Neural-network predictions for known or invented materials

rhombohedral Pt$_4$Zr$_3$ (R-3)
functional: ML-PBEsol + SOC
ρ(300 K): 96 μΩ cm

monoclinic HgSe$_4$Tb$_6$(001) surface (C2/m)
functional: ML-RPBE
E$_{ads}$(H) from RPBE: -0.87 eV

tetragonal DyLiO$_2$ (I4$_1$/amd)
functional: ML-HSE06
remark: 4f levels left out
estimated energy band gap: 5.88 eV

triclinic Be$_4$GeN$_4$ (P-1), neutral vacancy on the N sublattice, nitrogen-rich environment
functional: ML-r2SCAN
formation enthalpy: 3.88 eV

P63/mmc Ti2GaN(0001) on P63/mmc CuAlO2(10-10)
functional: ML-r2SCAN+rVV10
remark: this method failed a lab check
interface separation energy: 2.83 J/m²

triclinic Fr$_2$Gd$_2$S$_6$Te$_7$Zn$_2$Zr$_2$ (P-1)
functional: ML-r2SCAN+rVV10
estimated energy band gap: 0.72 eV

triclinic C$_{21}$H$_{16}$NOP (P-1)
functional: ML-r2SCAN+rVV10 and HSE06
optical dielectric constant: 3.06

trigonal Au$_4$Sn$_2$Zr$_3$ (P-3m1)
functional: ML-r2SCAN
modulus of rigidity: 29.9 GPa